Approximate values from a learned model for possibly hypothetical materials

According to ML-r²SCAN, Sr6Si13PtN8O22 (P3) (remark: without LO-TO splitting) has a highest optical phonon frequency at Γ of 1159 1/cm.
At the ML-r²SCAN level, the HfGa2/CdS(0001) interface shows an interfacial energy σ of -0.05 J m-2.
At the ML-r²SCAN level, a dilute Cr impurity in Sc (P6_3/mmc) shows a heat of solution with respect to the pure elemental solute of 0.66 eV.
At the ML-r²SCAN level, the Zr3Si2/GaN(000-1) interface shows an interfacial energy σ of 0.02 J m-2.
According to ML-r2SCAN+rVV10, the Cd_Be–Be_Cd double antisite in Cd3BeS4 (P-43m) (charge: 0) has a defect formation energy E_form of a closely spaced antisite pair of -0.10 eV.
At the ML-r²SCAN level, Ga3IrCo2 (P4/mmm) shows a bulk modulus K of 203 GPa.
According to ML-RPBE, the (11-21) surface of ThSn (P6/mmm) has an energy of chlorine adsorption with the revised Perdew–Burke–Ernzerhof (RPBE) functional of -2.36 eV.
According to ML-r²SCAN, a (111)-oriented Ni5Sc4Ca surface (P4/mmm) has a work function φ of 3.26 eV.
According to ML-r2SCAN+U, a (10-1)-oriented VMnCa6CO12 surface (C2/m) (from the bulk band edges) has an ionization potential of 4.24 eV.
According to ML-r2SCAN+rVV10, Bi3ZrRb6Cs5Sb2 (Ibam) (remark: without LO-TO splitting) has a highest optical phonon frequency at Γ of 194 1/cm.
According to ML-RPBE, a (100)-oriented Ta4CaMgO12 surface (Cmmm) has an energy of oxygen adsorption with the revised Perdew–Burke–Ernzerhof (RPBE) functional of 2.67 eV.
At the ML-r2SCAN+rVV10 level, the (101) surface of MgSnN2 (I-42d) (from the bulk band edges) shows an ionization potential of 5.44 eV.
According to ML-r2SCAN+rVV10 with HSE06 band edges, the ZnSe(110)/Ag2GeS3(100) interface has a barrier height for holes going from ZnSe to Ag2GeS3 of 0.19 eV.
At the ML-r2SCAN+rVV10 level, a (001)-oriented RuY2Ge3 surface (I4/mmm) shows a work function φ of 2.95 eV.
At the ML-r²SCAN level, Ag2Er3B9 (Immm) shows a shear modulus G of 119 GPa.
At the ML-r2SCAN+rVV10 level, MoSe2(0001) covered by SrY2O4(001) (remark: this method failed a lab check) shows a work per unit area to separate the interface into two free surfaces of 0.42 J m-2.
At the ML-DD-RSH-CAM level, a N vacancy defect in Li8N2Te (Amm2) (remark: further charges may be stable) shows a trap level Et − Ev (+/0) of 3.32 eV.
According to ML-r2SCANh, Cu3CsSe2 (C2/m) has an estimated bandgap energy of 1.26 eV.
According to ML-HSE, Mn3Mg2Hf18Sb7 (Pmmn) has an estimated bandgap energy of 0.00 eV.
According to ML-r²SCAN, V2CsAtO8 (C2/m) has a formation energy per atom of -1.88 eV per atom.
According to ML-r2SCAN+rVV10, CH4B5O6(OH)4·2H2O (Aea2) has an electron effective mass m* of 0.82 mₑ.
At the ML model of a dielectric-dependent hybrid + spin-orbit coupling level, LaLu0.5Al0.5O3/CaZrO3, (001) orientation, at the in-plane lattice constant of Sr0.5Pb0.5Zr0.5Sn0.5O3 (remark: this method failed a lab check) shows a barrier height for holes going from LaAl0.5Lu0.5O3 to CaZrO3 of 0.71 eV.
At the ML-PBEsol+U level, RbAmBa2O6 (P-1) shows a static k value of 17.4.
According to ML-r2SCAN with HSE06 band edges, ScCo2 on GaN(10-10) (remark: this method failed a lab check) has a ΦBn of 1.03 eV.